Estimated by a model fitted to DFT

Task: estimate the estimated r2SCAN+rVV10 result for WSi₂ (110) [I4/mmm]/KYS₂ (101̄4) [R3̄m] (remark: this method failed a lab check: work of separation).
Answer: work of separation (WoS) 1.1 J m-2

Q: What does estimated r2SCAN+rVV10 give for HfB₂ (0001) [P6/mmm]/InSb (111)A [F4̄3m] (remark: this method failed a lab check: work of separation)?
A: The work of separation (WoS) is 2.97 J m-2.

Q: What does estimated r2SCAN+rVV10 give for Ag (111)/V-terminated cubic perovskite-type SrVO₃ (001) (remark: this method has passed no lab check, and failed one on pairs that react)?
A: The interfacial cleavage energy is 0.95 J m-2.

Q: What does estimated r2SCAN+rVV10 give for Pd₃B (001) [Pnma]/Pt₃Si (101̄) [C2/m]?
A: The work of separation (WoS) is 3.51 J m-2.